Machine-learned estimates follow: all values approximate what the named method would give, and none is a calculation or measurement. Some random noise has been added.

Property: pair binding energy (energy of the isolated neutral defects minus that of the neutral pair); system: a defect pair in TiO2 (P42/mnm) with the S-on-O substitution next to the Pt_i defect; ML-HSE06 value: 0.7 eV.
Checked the ML-r2SCAN relaxed work of separation for the interface between NiAl(110) and MoSi2(001) (molybdenum disilicide structure) containing a sheet density of 6.5e14 O atoms per cm² (remark: not checked against measurements) and got about 1.5 J/m2.
[ML-r2SCAN] The work of separation (relaxed separated slabs minus the joined interface, per unit area, with the impurity on its preferred side) for the TiN(001)/HfC(001) (rock salt structure) junction incorporating B at a dose of 9.3e14 cm^-2 (remark: not checked against measurements) is 1.3 J/m².
ML-HSE06 binding energy for the O_i defect as a nearest neighbour of the Pt_Ge substitutional defect in SiGe (F-43m) (remark: all defects neutral): 0.51 eV.
In the case of the Bi(0001)/fluorite-type ThO2(111) interface after the addition of Cl at a coverage of 0.57 ML (remark: not checked against measurements), the work of separation (relaxed, with the impurity staying on whichever surface gives the lower energy) from ML-r2SCAN is 0.3 J/m2.
The ML-r2SCAN result for the film-substrate work of separation (including relaxation, with the impurity remaining on the surface where it is more stable) of a film of Co(0001) on Ta3N5(011) (pseudobrookite structure) with H at a dose of 1.3e15 cm^-2 at the interface (remark: not checked against measurements) is 0.61 J/m².
In the case of S occupying one Ge site at an interface site in the Nb/Ge(001) stack (remark: an idealized interface), the interface segregation energy from ML-r2SCAN is about -3.4 eV.
